{"compound": "LiSbTeS6", "space_group": "P-31c, No. 163", "method": "ML-DFT (r2SCAN)", "K0 [GPa]": 25.1}
{"compound": "Al4Ga2Cu15B2Ir5", "space_group": "Cmmm, No. 65", "method": "ML-DFT (r2SCAN)", "K0 [GPa]": 187}